Machine-learning estimates, not calculations

Calculations on Br on interstitial sites [+1] in zinc-blende GaP with ML-HSE06 yield a diffusion barrier of 1.31 eV.

Calculations on N substituting for O beside La on the Y site in cubic Y2O3 with ML-estimated HSE06 yield a fixed-charge binding energy (q = 0) of 0.11 eV.

With ML-estimated HSE06 hybrid DFT, we obtain for interstitial Fe next to interstitial vanadium (V, which isn't a vacancy) in 4H-SiC [P63mc] a pairing energy for (Fe(i)–vanadium(i))[2+] from Fe(i)[1+] + vanadium(i)[1+] (positive if bound) of 0.44 eV.

With ML-estimated HSE06, we obtain for Nb on Ge's site next to Zr on Ge's site in α-quartz GeO2 a binding energy of the neutral pair of 0.25 eV.

Calculations on a nearest-neighbor pair of a Mn_i interstitial and Al in place of one Ti atom in tetragonal SrTiO3 with surrogate HSE06 (remark: shallow levels aren't counted) yield a ε(0/-1) − E_V of 2.8 eV.

Calculations on interstitial Be next to interstitial K in wurtzite GaN [P63mc] with ML-HSE06 (remark: shallow levels aren't counted) yield a +3/+1 thermodynamic level (from VBM) of 2.89 eV.

Calculations on the Al_Sc-Ti_Sc complex in cubic Sc2O3 [Ia-3] with ML-estimated HSE06 yield a binding energy (positive if they attract) (Fermi level at mid-gap) of 0.14 eV.

Calculations on a boron vacancy beside titanium at a boron site in cubic BAs with ML-HSE06 yield a defect-pair binding energy for Ti_B(0) + v_B(-2) → Ti_B–v_B(-2) of 1.56 eV.

Calculations on the V_Hf-V_Hf complex in HfZrO4 [Pc] (an ordered alloy) with ML-HSE06 (remark: shallow levels aren't counted) yield a ε(-6/-8) measured down from the conduction band edge of 3.01 eV.

With ML-HSE06, we obtain for S_As + V_As complex in charge state -1 in zinc-blende GaAs a kinetic barrier to long-range diffusion of 2.83 eV.

With ML-HSE06, we obtain for the Ca_Si-C_i pair in α-quartz SiO2 a binding energy with the Fermi level at the conduction band's bottom of -1.67 eV.

With ML-predicted HSE06, we obtain for the Nb_La-Ta_La complex in hexagonal La2O3 an energy gain upon Nb_La(-1) + Ta_La(0) → Nb_La–Ta_La(-1) of 0.61 eV.